* MgAl₂SiN₄ (space group No. 121), (101) surface, from the bulk band edges: ML-DFT-HSE06 ionization energy 6.2 eV
* Tl₂GeO₃ (space group No. 14), (001) surface, from the bulk band edges: ML-DFT-HSE06 ionization energy 5.5 eV